* Fe2KCsI6 (space group No. 5), temperature: 300 K: ML-r2SCAN+U+rVV10 median mean free path of heat-carrying phonons 6.0 nm
* LaPt2InSi (space group P4/nmm): ML-DFT-r2SCAN transverse sound velocity 1.81 km/s
* Au3Cu2Ca2 (space group No. 63): ML-DFT-r2SCAN imaginary part of the dielectric function at 633 nm 12.3
* GdHg3 (space group P63/mmc): ML-DFT-PBEsol energetic preference for ferromagnetism over the lowest-lying alternative ordering -8 meV per magnetic atom
* Ca4CuTe8 (space group No. 166): ML-r2SCAN+rVV10 maximum phonon gap 15 cm-1
* MoSc2 (space group No. 67): ML-DFT-r2SCAN (remark: probably metallic, and in good metals electrons carry most of the heat) κL,min 0.803 W/m·K
* SnSeS4 (space group No. 2): ML-r2SCAN + SOC r2SCAN Eg w/ SOC 1.30 eV
* TlTi3V3Se8 (space group P-6): ML-DFT-r2SCAN bulk modulus divided by modulus of rigidity 1.52